C11H12F6 (P-1, no. 2)
functional: ML-hybrid DFT (HSE06)
predicted band gap: 5.49 eV

melt-quenched amorphous In0.52Ga0.23Sn0.14Mg0.11O1.51
functional: ML-DFT (r2SCAN)
remark: a learned potential made the glass
zero-frequency dielectric constant: 14.5

IrNiF6 (R-3), (0001) surface
functional: ML-DFT (r2SCAN)
surface energy: 0.69 J/m^2

Ca2SiO4 (P-42m, no. 111), calcium vacancy, Δμ at the growth limit of lowest defect ΔHf
functional: ML-r²SCAN with HSE06 band edges
remark: further charges may be stable
formation energy (EF = Eg/2): 1.10 eV

TcAl3C2 (Pmc21, no. 26)
functional: ML-DFT (r2SCAN)
modulus of rigidity (G): 99 GPa

melt-quenched amorphous S0.7Sb0.17Ge0.13
functional: ML-r²SCAN+D3
remark: a learned potential made the glass
energy of formation: -0.18 eV/atom

PmP2O6Br (P43212)
functional: ML-DFT (r2SCAN)
E_f: -2.64 eV/atom

amorphous SiO2/HfO2 with an oxide layer of 50% Ra and 50% P
functional: ML-DFT (r2SCAN)
remark: a learned potential made the glass; this method failed a lab check; the HfO2 is largely crystalline
shift in threshold voltage: -0.846 V

amorphous BaN on InP
functional: ML-r²SCAN with hybrid band edges
remark: a learned potential made the glass; this method failed a lab check
conduction-band offset ΔEc (barrier for electrons): 1.31 eV

amorphous B19Se50S31
functional: ML-r²SCAN+rVV10
remark: a learned potential made the glass
formation energy E_f: -0.18 eV/atom

amorphous Ga5Te70Se25
functional: ML-r²SCAN+rVV10
remark: a learned potential made the glass
tensile modulus: 18.9 GPa

melt-quenched amorphous silicon tantalum yttrium oxynitride (Si0.68Ta0.2Y0.12O0.816N0.816)
functional: ML-r²SCAN with HSE06's shift
remark: a learned potential made the glass; this method failed a lab check
predicted Eg (Tauc): 3.72 eV

AlAsSb (Sb content 25%)/InGaP (In content 75%) interface, strained to InP (001)
functional: ML-HSE06 with spin–orbit coupling
remark: this method failed a lab check
conduction band lineup (In0.75Ga0.25P measured from AlAs0.75Sb0.25): -0.37 eV

GaIn7P8 (F-43m, no. 216)
functional: ML-DFT (r2SCAN)
hole effective mass mh*: 0.53 m0

Mn2Nb4C3In3 (C2/c, no. 15)
functional: ML-DFT (r2SCAN)
plasma energy ħω_p: 2.25 eV

RhIn2Mn3K3Br4Cl8 (P21/m, no. 11)
functional: ML-hybrid DFT (HSE06)
predicted band gap: 2.30 eV